README: all listed values are machine-learned estimates of what the stated method would give and should not be cited as calculations or measurements. Some random noise has been added.

For a layer of Sr(111) on a substrate of TaN-terminated Ta2N(-12-11) with 4.9 S atoms per square nanometre sandwiched between them (remark: this method has passed no lab check, and failed one on pairs that react), ML-predicted r²SCAN+rVV10 gives the relaxed work of separation (cost per unit area of detaching the film, with the impurity on the more favourable face) as about 1.57 J m-2.
ML-predicted HSE06 puts the Eb (> 0 is attractive) for neutral defects for the C_N-S_N associate in wurtzite AlN at 4.31 eV.
Entry for an interstitial tantalum atom next to a substitutional beryllium impurity in diamond-cubic germanium: ML-predicted HSE06 binding energy (neutral defects, positive means attraction) = 2.0 eV.
ML-predicted r²SCAN interfacial segregation energy (energy at the preferred interface site, taking the semiconductor interior as zero) for the Mo interstitial in the interfacial region of NbGe2/Si(110) (remark: an idealized interface): -2.37 eV.
The ML-predicted r²SCAN+rVV10 value of the interfacial work of separation for an interface holding 1.4e15 atoms/cm² of Cl between Al3Sc(111) and Ti-terminated TiB2(0001) (remark: this method has passed no lab check, and failed one on pairs that react) is about 0.7 J m-2.
For a substitutional Re impurity at the Si site paired with a substitutional Ta impurity at the Si site (Re_Si–Ta_Si) in zinc-blende Si₀.₅Ge₀.₅ (compositionally ordered alloy), the ML-predicted HSE06 E_bind (neutral pair from neutral constituents, positive = bound) is about 1.59 eV.
For the Au(111)/Ta-terminated Ta2N(0001) interface with 1.3e15 atoms/cm² of Cl (remark: not checked against measurements), ML-predicted r²SCAN gives the work of separation as 0.2 J m-2.
ML-predicted HSE06 | a Ni–Fe defect pair (Ni_{Si}–Fe_{i}) in Si | binding energy (positive if they attract) (between neutral defects) | 1.9 eV
The ML-predicted HSE06 prediction for the pairing energy (neutral defects, energy cost of separating the pair) of the Na_Si–Cr_i pair in zircon-type ZrSiO4 is 9.2 eV.
Here the segregation energy (energy change on moving the dopant from inside the semiconductor to its most stable interface site) for B on a host lattice site at the ScAl3 (Cu3Au type)/SiGe(001) interface (remark: an idealized interface) is given by ML-predicted r²SCAN as -0.90 eV.
Estimated E_bind for neutral pair from neutral constituents (energy released on pairing) for the nitrogen–sodium complex (N_{i}–Na_{i}) in CuAu-I ordered InGaAs2 (ordered alloy) (ML-predicted HSE06): 1.0 eV.
